Machine-learning estimates, not calculations

rutile GeO2 [P4_2/mnm], As_i diffusion, net charge +5 | surrogate r²SCAN | migration barrier 1.31 eV
zircon-type ZrSiO4 [I4_1/amd], As_i diffusion, net charge +5 | ML-predicted r²SCAN | migration barrier 1.41 eV
4H-SiC [P6_3mc], diffusion of the Ta_Si-v_Si complex, singly positive | ML-HSE | migration barrier 6.12 eV
In2O3 [Ia-3], Cr migration by the interstitial mechanism, bixbyite, charge +1 | estimated r²SCAN | migration barrier 0.9 eV